Properties predicted by machine learning for materials that may not exist (not simulated directly)

Mn2GaAlSe4 (space group I-42m) was studied in ML-r2SCAN, where its universal anisotropy index equals 1.21.
MgNiCuF$_6$ (space group P4$_2$nm) was studied in ML-r2SCAN+U, where its estimated least direct gap equals 1.91 eV.
Within ML-r2SCAN, Rh$_7$Sn (space group Fm$\bar{3}$m) is found to have a permittivity at 633 nm (ε1) of -24.8.
Within ML-r2SCAN, ZrAl$_2$In$_3$Ir$_3$ (space group Pmmm) is found to have a sunlight absorbed by an opaque piece of 46.8 %.